However they are worded, all statements below give machine-learned estimates of the named method's results, not calculations or measurements. Some random noise has been added.

In ML-predicted r²SCAN+rVV10, the work of separation (relaxed separated slabs minus the joined interface, per unit area, with the impurity on its preferred side) associated with Ag(001) on Ti2N(101) with 1/3 ML of carbon between them (remark: this method has passed no lab check, and failed one on pairs that react) is 2.2 J m⁻².
The table lists the ML-predicted r²SCAN+rVV10 work of separation (relaxed separated slabs minus the joined interface, per unit area, with the impurity on its preferred side) for the Pd(111)-on-CaO(110) interface carrying 3.1e14 atoms/cm² of carbon (remark: this method failed a lab check: a work of adhesion's change between two substrates) as about 2.2 J m⁻².
In ML-predicted r²SCAN, the interfacial work of separation associated with Ga(010) on NiSi2(110) with 4.9 atoms of titanium per square nanometre trapped beneath the film (remark: not checked against measurements) is 1.8 J m⁻².
Going by ML-predicted r²SCAN+rVV10, the relaxed work of adhesion for a layer of Pb(111) on a substrate of NaCl(110) with 1.0e15 atoms/cm² of phosphorus sandwiched between them (remark: this method failed a lab check: a work of adhesion's change between two substrates) should be 0.1 J m⁻².
What does ML-predicted r²SCAN give for the interfacial work of separation of Ir(111) on KCl(001) with carbon at 0.60 monolayer coverage where the two meet (remark: not checked against measurements)? about 0.11 J m⁻².
We consider the Ru(0001)/Pd-ended PdCoO2(0001) boundary decorated with 4.2 atoms/nm² of carbon (remark: this method has passed no lab check, and failed one on pairs that react), for which the ML-predicted r²SCAN+rVV10 relaxed work of separation is 4.9 J m⁻².
Note on Rh(111) deposited over 1.1e15 atoms/cm² of phosphorus on ZnO(10-10) (remark: not checked against measurements): relaxed work of adhesion with ML-predicted r²SCAN is 0.6 J m⁻².
